Estimates for ideal, clean interfaces

{"formula": "I4/mcm Nb5Ge3(101) on P63/mmc InGaO3(0001)", "xc": "ML-predicted r2SCAN+rVV10", "remark": "this method failed a lab check: work of separation", "W_sep [J/m2]": 2.77}
{"formula": "hexagonal InGaO3 (0001) with a trigonal ZrTe2 (0001) overlayer", "xc": "ML-predicted r2SCAN+rVV10", "remark": "this method failed a lab check: work of separation", "W_sep [J/m2]": 0.27}